# Machine-learning estimates for real and hypothetical materials (not first-principles results)

Na3Li3Si2H2O8 (space group Imm2) by ML-r2SCAN+rVV10 -> formation enthalpy -2.29 eV atom⁻¹
Sb in W at 800 K by ML-r2SCAN -> Gibbs free energy of grain boundary segregation -1.81 eV
Cr on 3C-SiC(110) by ML-r2SCAN with HSE06 band edges (remark: this method failed a lab check) -> Schottky barrier Φn 0.45 eV
orthorhombic zinc silicon nitride (100)/cubic magnesium ditelluride (110) junction, coincidence cell 2 by ML-r2SCAN+rVV10 with HSE06 band edges -> valence band step from MgTe2 to ZnSiN2 -1.62 eV
monoclinic LaCN2I (space group P21/m), calculated at 300 K by ML-r2SCAN -> lattice thermal conductivity without isotope scattering 3.00 W/(m K)
orthorhombic Hf2NiO6 (space group P212121) by ML-r2SCAN+U and HSE06 -> εs 20.4
Sr4CaTe5 (space group I4/mmm) by ML-r2SCAN+rVV10 -> effective mass of electrons 0.38 mₑ
Cu3Se2/zinc oxide (10-10) Schottky junction by ML-r2SCAN with HSE06 band edges (remark: this method failed a lab check) -> Schottky barrier Φn 0.46 eV